README: all listed values are machine-learned estimates of what the stated method would give and should not be cited as calculations or measurements. Some random noise has been added.

The estimated HSE06 value of the pairwise binding energy for the first-neighbour pair formed by Cu on the Hf sublattice and interstitial Zr in polar orthorhombic HfO2 (remark: all defects neutral) is 9.9 eV.
Turning to the B interstitial and Sc on the Hf sublattice side by side in polar orthorhombic HfO2, the estimated HSE06 pair binding energy (neutral charge states, negative if unbound) amounts to about 5.74 eV.
In this work, the segregation energy (minimum dopant energy over interface sites minus its energy within the semiconductor) for substitutional Sn on the Si site sitting between the amorphous SiO1.22N0.52 film and the SiGe(001) surface (remark: an idealized interface; a learned potential made the glass) at the estimated r2SCAN level is -0.51 eV.
Estimated HSE06 puts the neutral complex binding energy for the Al interstitial immediately neighbouring interstitial B in θ-Al2O3 at about 1.08 eV.
Next is an extra vanadium atom between lattice sites at the interface of HfSi2 on Ge(001) (remark: an idealized interface), where estimated r2SCAN puts the segregation energy (dopant energy at the best interface site minus that inside the semiconductor) at -3.1 eV.
For a system consisting of the NiAl(110)/B-ended YB2(0001) (aluminium diboride structure) boundary decorated with Cr at a dose of 7.4e14 cm^-2 (remark: this method has passed no lab check, and failed one on pairs that react), the estimated r2SCAN+rVV10 interfacial work of separation is 3.2 J/m².
For the work of separation of CuZn(110) in contact with CuAl2-type Ni2B(101) across an interface containing B at an areal density of 4.2 nm^-2 (remark: this method has passed no lab check, and failed one on pairs that react), estimated r2SCAN+rVV10 yields about 3.3 J/m2.
The neutral-pair binding energy obtained with estimated HSE06 for the nearest-neighbour pair of the Cr interstitial and a substitutional Pd atom in Ge is 1.9 eV.
The estimated HSE06 prediction for the pairing energy (isolated neutral defects minus neutral pair, positive if bound) of the nearest-neighbour pair of the C_S substitutional defect and La occupying one W site in monolayer WS2 is about 1.02 eV.
This section concerns a pair of adjacent defects in CeO2 (Fm-3m) comprising Ta substituting for Ce and a vacancy on the Ce sublattice, whose neutral complex binding energy in estimated HSE06 is about 2.3 eV.
The interfacial work of separation that estimated r2SCAN+rVV10 assigns to the Au(111)/Ta-ended Ta2N(0001) (ε-Fe2N structure) boundary decorated with a sheet density of 8.3e14 B atoms per cm² (remark: this method has passed no lab check, and failed one on pairs that react) is 2.9 J/m².
Estimated r2SCAN | the amorphous PrYO3/Ge(001) heterointerface hosting a single Co interstitial (remark: an idealized interface; a learned potential made the glass) | segregation energy (best interface site versus semiconductor bulk, negative values favour pile-up) | -0.5 eV
For the film-substrate work of separation (including relaxation, with the impurity remaining on the surface where it is more stable) for the Ni(001)-on-β-gallia-type Ga2O3(010) interface carrying 12.4 atoms of N per square nanometre (remark: not checked against measurements), the estimated r2SCAN value is 0.2 J/m².
Estimated interfacial segregation energy (energy at the preferred interface site, taking the semiconductor interior as zero) for the RhSi/Ge(001) heterointerface hosting the Hf_i defect (remark: an idealized interface) (estimated r2SCAN): -3.01 eV.
